Estimates, from a fitted model

# ML-estimated volume per atom V₀ [Å³/atom]; ML-estimated isotropic shear modulus [GPa]; ML-estimated bulk modulus [GPa]; ML-estimated coefficient of thermal conductivity [W/(m K)]; ML-estimated enthalpy of formation from the elements [eV atom⁻¹]
Cs2KLaB2O6 17.50 20.5 51 1.11 -2.74
SrMg3Cd10Te12S2 32.2 13.3 39.4 0.89 -0.75
P7S8F35 16.33 5.4 8.5 1.35 -2.17
FeSnSO 18.19 28.4 50 2.67 -0.93
CoBS 10.79 105 146 20.0 -0.42
ErZn3Se2BrO8 15.40 26.8 56 1.34 -1.80
HoInCd2 23.0 30.5 66 34.7 -0.42
Na6Mg2Ge4SO16 13.23 30.9 64 2.12 -2.22
Ca2Be4Sb2CO13 10.95 52 113 2.80 -2.58
Na3SbH2O6 (P21/m, monoclinic) 11.43 25.5 44.8 2.31 -1.62
RbEr6CI12 36.8 10.3 20.3 0.52 -1.45
CaZn3Ru4O12 10.50 76 215 3.08 -1.56
C18ClOF15 (R-3, rhombohedral) 12.62 4.47 9.8 2.05 -0.85
RuAg2Ge 15.62 48.5 143 20.2 0.02
Zn2CoSnSe4 24.2 21.8 47.6 1.64 -0.56
CePd4Al2 16.98 44.5 128 15.9 -0.88
Ti6HgWCl19 24.2 11.4 19.9 1.06 -1.68
F222 Y2CrPO8 12.58 56 143 4.95 -3.08
LaSnW 24.9 36.9 80 2.52 -0.39
SrMg5Sb4 28.4 23.5 37.9 2.61 -0.67
Y2MnIrO7 11.45 78 187 3.17 -2.65
AgNdS2 22.3 27.4 66 1.01 -1.54
Ba6Lu3Sb3As2O21 14.96 60 116 1.86 -2.81
CsHgSbOsS5 26.5 14.2 24.7 0.65 -0.53